Output of a DFT surrogate (not calculations).

ML-r2SCAN+rVV10 run on Zn0.48Mg0.28Ga0.13In0.11O1.12 glass (remark: a learned potential made the glass) finished: tensile modulus = 103 GPa
ML-r2SCAN+rVV10 run on hafnium yttrium lanthanum oxynitride glass (Y/(Hf+Y+La) = 0.15, La/(Hf+Y+La) = 0.1, N/(N+O) = 0.3) (remark: a learned potential made the glass) finished: tensile modulus = 138 GPa
ML-r2SCAN+rVV10 run on silicon aluminum boron oxynitride glass (Al/(Si+Al+B) = 0.43, B/(Si+Al+B) = 0.06, N/(N+O) = 0.33) (remark: a learned potential made the glass) finished: tensile modulus = 147 GPa
ML-r2SCAN+rVV10 run on Ag0.1Zr0.05Se0.85 glass (remark: a learned potential made the glass) finished: tensile modulus = 19.2 GPa
ML-r2SCAN+rVV10 run on silicon hafnium oxynitride glass (Hf/(Si+Hf) = 0.38, N/(N+O) = 0.23) (remark: a learned potential made the glass) finished: tensile modulus = 114 GPa
ML-r2SCAN+rVV10 run on amorphous B80Mo14H6 at 2.190 g/cm³ (remark: a learned potential made the glass) finished: tensile modulus = 276 GPa
ML-DFT-r2SCAN run on glassy Co0.45Fe0.36Hf0.1B0.09 (remark: a learned potential made the glass; the modulus is about 15% above a fully relaxed glass's) finished: tensile modulus = 151 GPa
ML-r2SCAN+rVV10 run on Si0.6Lu0.37Nb0.03O1.83 glass (remark: a learned potential made the glass) finished: tensile modulus = 81 GPa
ML-DFT-r2SCAN run on glassy W0.67Fe0.18B0.15 (remark: a learned potential made the glass; the modulus is about 15% above a fully relaxed glass's) finished: tensile modulus = 230 GPa
ML-r2SCAN+rVV10 run on Ta0.46Al0.31Bi0.23O1.96 glass (remark: a learned potential made the glass) finished: tensile modulus = 86 GPa
ML-r2SCAN+rVV10 run on Zn0.6Mg0.21W0.13Sn0.06O1.32 glass (remark: a learned potential made the glass) finished: tensile modulus = 93 GPa
ML-r2SCAN+rVV10 run on Si₀.₄B₀.₃₇W₀.₂₃Ox glass (remark: a learned potential made the glass) finished: tensile modulus = 39.4 GPa
ML-r2SCAN+rVV10 run on silicon hafnium aluminum lanthanum oxynitride glass (Hf/(Si+Hf+Al+La) = 0.29, Al/(Si+Hf+Al+La) = 0.27, La/(Si+Hf+Al+La) = 0.12, N/(N+O) = 0.46) (remark: a learned potential made the glass) finished: tensile modulus = 142 GPa
ML-r2SCAN+rVV10 run on Ta0.22Si0.28S0.5 glass (remark: a learned potential made the glass) finished: tensile modulus = 44.9 GPa
ML-r2SCAN+rVV10 run on amorphous Zr62Co24K14 oxide (remark: a learned potential made the glass) finished: tensile modulus = 105 GPa
ML-r2SCAN+rVV10 run on In0.78Mg0.11Si0.11O1.5 glass (remark: a learned potential made the glass) finished: tensile modulus = 105 GPa
ML-r2SCAN+rVV10 run on Hf0.53Si0.4W0.07O2.07 glass (remark: a learned potential made the glass) finished: tensile modulus = 89 GPa
ML-r2SCAN+rVV10 run on Hf0.53Si0.31Zr0.16O2 glass (remark: a learned potential made the glass) finished: tensile modulus = 114 GPa
ML-DFT-r2SCAN run on Zr0.56B0.44 glass (remark: a learned potential made the glass; the modulus is about 15% above a fully relaxed glass's) finished: tensile modulus = 147 GPa
ML-r2SCAN+rVV10 run on amorphous Sb29Nb48S23 (remark: a learned potential made the glass) finished: tensile modulus = 81 GPa
ML-DFT-r2SCAN run on amorphous Ti79Al21 (remark: a learned potential made the glass; the modulus is about 15% above a fully relaxed glass's) finished: tensile modulus = 106 GPa
ML-r2SCAN+rVV10 run on Al0.52Si0.36Hf0.12O1.74 glass (remark: a learned potential made the glass) finished: tensile modulus = 110 GPa
ML-r2SCAN+rVV10 run on amorphous Si87Al13 oxynitride with 60% N (remark: a learned potential made the glass) finished: tensile modulus = 189 GPa
ML-DFT-r2SCAN run on glassy Co0.59W0.22Nb0.19 (remark: a learned potential made the glass; the modulus is about 15% above a fully relaxed glass's) finished: tensile modulus = 171 GPa
ML-r2SCAN+rVV10 run on amorphous In41Zn31Mg28 oxide (remark: a learned potential made the glass) finished: tensile modulus = 108 GPa
ML-r2SCAN+rVV10 run on C0.49Se0.18H0.33 glass (2.374 g/cc) (remark: a learned potential made the glass) finished: tensile modulus = 158 GPa
ML-DFT-r2SCAN run on glassy Fe0.62Co0.08Si0.17P0.13 (remark: a learned potential made the glass; the modulus is about 15% above a fully relaxed glass's) finished: tensile modulus = 159 GPa
ML-r2SCAN+rVV10 run on amorphous Ge28Se38Si34 (remark: a learned potential made the glass) finished: tensile modulus = 43.9 GPa
ML-r2SCAN+rVV10 run on amorphous Zn43Al22Sn22Ga13 oxide (remark: a learned potential made the glass) finished: tensile modulus = 115 GPa
ML-r2SCAN+rVV10 run on amorphous B66Ca34 oxynitride with 24% N (remark: a learned potential made the glass) finished: tensile modulus = 64 GPa
ML-r2SCAN+rVV10 run on amorphous Nb96Si4 oxide (remark: a learned potential made the glass) finished: tensile modulus = 63 GPa
ML-r2SCAN+rVV10 run on Sn0.82Ga0.06Zr0.07Zn0.05O1.92 glass (remark: a learned potential made the glass) finished: tensile modulus = 129 GPa